To the reader: each result here is what a machine-learned model estimates the named functional would give, not a calculation or measurement. Some random noise has been added.

For reference, the ML-predicted r2SCAN best-site segregation energy (interface minus semiconductor interior) for the Hf interstitial at the interface of NbB2 (AlB2 type) on Si(110) (remark: an idealized interface) is about -2.4 eV.
The interfacial dopant segregation energy that ML-predicted r2SCAN assigns to the ScIr2/Ge(111) interface with an extra Ru atom between lattice sites (remark: an idealized interface) is -2.8 eV.
Entry for the Cr_i defect at the interface of Ta on Si(001) (remark: an idealized interface): ML-predicted r2SCAN segregation energy (final minus initial energy as the dopant leaves the semiconductor interior for the best interface site) = about -3.11 eV.
The minimum segregation energy (interface minus semiconductor interior, at the most favourable site) for an extra Cr atom between lattice sites in the interfacial region of LaSn3/Si(001) (remark: an idealized interface), according to ML-predicted r2SCAN, is -0.9 eV.
Result for one C atom in place of a host Ge atom at the interface that Ge(001) forms with HfGa2 (relaxed from COD 1522868) (remark: an idealized interface), ML-predicted r2SCAN level, dopant segregation energy: -1.6 eV.
According to ML-predicted r2SCAN, the segregation energy for an interstitial B atom at the boundary between Ge(110) and a film of GdSi (FeB type) (remark: an idealized interface) equals about -3.4 eV.
Going by ML-predicted r2SCAN, the segregation energy (dopant energy at the best interface site minus that inside the semiconductor) for the VSn2/Ge(111) heterointerface hosting one Pd atom in an interstitial position (remark: an idealized interface) should be -1.8 eV.
ML-predicted r2SCAN | the TiGe2/Ge(111) interface with a substitutional Te atom (remark: an idealized interface) | interfacial segregation energy (energy at the preferred interface site, taking the semiconductor interior as zero) | -2.2 eV
For interstitial S located at the Si(110)/HfGe2 boundary (remark: an idealized interface), ML-predicted r2SCAN gives the minimum segregation energy (interface minus semiconductor interior, at the most favourable site) as about -4.12 eV.
Applied to the Sn/Si(110) heterointerface hosting the N interstitial (remark: an idealized interface), ML-predicted r2SCAN gives the segregation energy (minimum dopant energy over interface sites minus its energy within the semiconductor) as -1.0 eV.
For an interstitial Cl atom at the junction of NbSi2 (CrSi2 type) and SiGe(110) (remark: an idealized interface), the segregation energy per atom (most stable interface position minus a position inside the semiconductor) at the ML-predicted r2SCAN level of theory is -3.3 eV.
ML-predicted r2SCAN dopant segregation energy (positive if the dopant prefers the semiconductor interior to every interface site) for the C_Ge substitutional defect in the interfacial region of Li (bcc)/Ge(001) (remark: an idealized interface): -1.6 eV.
Based on ML-predicted r2SCAN, the solute segregation energy (energy with the dopant at its preferred interface site less that with it in the semiconductor) for the Ni/SiGe(110) heterointerface hosting substitutional Al (remark: an idealized interface) is estimated at -0.9 eV.
Property: interface segregation energy (lowest-energy interface site minus semiconductor bulk site); system: the Pd interstitial located at the Si(110)/Cr3Si boundary (remark: an idealized interface); ML-predicted r2SCAN value: -2.0 eV.
With exchange and correlation described by ML-predicted r2SCAN, the interface segregation energy for an interface between Ir2Si and SiGe(001) containing an extra B atom between lattice sites (remark: an idealized interface) is -2.57 eV.
For reference, the ML-predicted r2SCAN best-site segregation energy for a substitutional S atom at the interface between Ir2Si and Ge(111) (remark: an idealized interface) is -2.2 eV.
As for the Co interstitial sitting between the Sc5Pb3 (relaxed from COD 2310215) film and the Ge(001) surface (remark: an idealized interface), the bulk-to-interface segregation energy with ML-predicted r2SCAN comes out at -2.49 eV.
For reference, the ML-predicted r2SCAN minimum segregation energy (interface minus semiconductor interior, at the most favourable site) for amorphous Al0.6Nd0.4O1.5 on Si(001) with the Mn_i defect at the interface (remark: an idealized interface; a learned potential made the glass) is about 0.2 eV.
